Crystal  Symmetry  Case  Method  Remark  Result
Mn1 Mo3 Zr2  R-3m  -  ML-DFT-r2SCAN  -  energy of formation -0.09 eV per atom
Sr6GaAl2  Immm  -  ML-DFT-r2SCAN  -  plasma frequency 1.72 eV
TiRe/AlGaN2 (000-1) Schottky contact  -  -  ML-DFT-r2SCAN  -  interface energy 1.02 J/m²
tungsten containing dissolved beryllium at 700 kelvin  -  -  ML-DFT-r2SCAN  -  free energy of segregation to grain boundaries -1.85 eV
amorphous As10S83Se7  -  -  ML-r2SCAN+rVV10  a learned potential made the glass  density 2.40 g/cm³
amorphous Zr61Hf32Si7 oxide  -  -  ML-r2SCAN+rVV10  a learned potential made the glass  density 6.57 g/cm³
Br5 Tl3 Zn1  I4/mcm  (310) surface plane  ML-DFT-r2SCAN  -  surface energy 0.15 J/m²
Mn5 N4 Y1  P-3m1  -  ML-DFT-r2SCAN  -  shear modulus 78 GPa
Al1 Ge2 Li1 P4  P3m1  -  ML-r2SCAN+rVV10  -  bulk modulus 64 GPa
VNi3 on InGaP2(001)  -  -  ML-r2SCAN with HSE06 band edges  this method failed a lab check  electron barrier 0.84 eV
Ba48 Ge4 Mn8 Pt3 Ti9  P212121  -  ML-r2SCAN+U  -  bulk modulus 15.1 GPa
AgCuAs2P4  Fmm2  -  ML-DFT-HSE06  -  predicted band gap 0.05 eV